Surrogate-model predictions

According to surrogate r²SCAN+rVV10, tetragonal SrGa4(112)/stannite-type Cu2CdSnTe4(001) (remark: this method failed a lab check: work of separation) has an interfacial work of separation of 0.9 J m-2.
At the surrogate r²SCAN+rVV10 level, Mn5Si3-type Ti5Si3(10-10)/cubic LiZn(110) shows an interfacial work of separation of 2.7 J m-2.
According to surrogate r²SCAN+rVV10, hexagonal LaZn5(10-10)/orthorhombic RuGa2(111) (remark: this method failed a lab check: work of separation) has an interfacial work of separation of 2.4 J m-2.
According to surrogate r²SCAN+rVV10, cubic LaZn(110)/rhombohedral Bi(01-12) has an interfacial work of separation of 1.6 J m-2.
At the surrogate r²SCAN+rVV10 level, Im-3m Ta(110) on R-3m CdCl2(0001) (remark: this method failed a lab check: work of separation) shows an interfacial work of separation of 1.5 J m-2.
At the surrogate r²SCAN+rVV10 level, hexagonal Ta2AlC(0001)/hexagonal Ti(10-11) shows an interfacial work of separation of 5.3 J m-2.
At the surrogate r²SCAN+rVV10 level, P-43m Cu3VSe4(100) on Fm-3m AgCl(100) shows an interfacial work of separation of 0.9 J m-2.
At the surrogate r²SCAN+rVV10 level, monoclinic Ta6S(100)/orthorhombic Ru2Si(010) shows an interfacial work of separation of 4.2 J m-2.
At the surrogate r²SCAN+rVV10 level, face-centered cubic Al(110)/cubic HoTl(110) shows an interfacial work of separation of 1.9 J m-2.
According to surrogate r²SCAN+rVV10, bct In(101)/MgCu2-type YNi2(110) has an interfacial work of separation of 2.7 J m-2.
At the surrogate r²SCAN+rVV10 level, cubic LaRh2(111)/hexagonal close-packed Lu(0001) shows an interfacial work of separation of 3 J m-2.
At the surrogate r²SCAN+rVV10 level, CuAu-I-type MnPt(001)/tetragonal Zr2Si(211) shows an interfacial work of separation of 3.6 J m-2.
At the surrogate r²SCAN+rVV10 level, orthorhombic YSi(111)/3C-Ag(110) shows an interfacial work of separation of 1.9 J m-2.
At the surrogate r²SCAN+rVV10 level, P-62m Pd2Si(11-21) on Fm-3m Ni(100) shows an interfacial work of separation of 4.1 J m-2.
According to surrogate r²SCAN+rVV10, C2/m NbAs2(20-1) on C2/m MgMoO4(010) (remark: this method failed a lab check: work of separation) has an interfacial work of separation of 0.5 J m-2.
At the surrogate r²SCAN+rVV10 level, Pb(001)/InTaO4(010) (remark: this method failed a lab check: a work of adhesion's change between two substrates) shows an interfacial work of separation of 0.6 J m-2.
At the surrogate r²SCAN+rVV10 level, face-centered cubic Al(100)/hexagonal VP(10-10) shows an interfacial work of separation of 2.1 J m-2.
At the surrogate r²SCAN+rVV10 level, face-centered cubic Th(100)/cubic GaN(100) (remark: this method failed a lab check: work of separation) shows an interfacial work of separation of 4.8 J m-2.
At the surrogate r²SCAN+rVV10 level, P-62m Pd2Si(10-10) on R-3m Bi2Se3(0001) (remark: this method failed a lab check: work of separation) shows an interfacial work of separation of 0.8 J m-2.
According to surrogate r²SCAN+rVV10, Fm-3m PbS(100) on Fm-3m SrF2(111) has an interfacial work of separation of 0.3 J m-2.
According to surrogate r²SCAN+rVV10, rutile-type RuO2(100)/trigonal Si3N4(10-10) (remark: this method failed a lab check: work of separation) has an interfacial work of separation of 5 J m-2.
According to surrogate r²SCAN+rVV10, tetragonal PtS(110)/zircon-type YVO4(110) has an interfacial work of separation of 0.7 J m-2.
At the surrogate r²SCAN+rVV10 level, hexagonal Zr(10-11)/face-centered cubic Au(100) shows an interfacial work of separation of 3.9 J m-2.
At the surrogate r²SCAN+rVV10 level, Im-3m Mo(100) on Fm-3m Cs2TeBr6(111) (remark: this method failed a lab check: work of separation) shows an interfacial work of separation of 1.4 J m-2.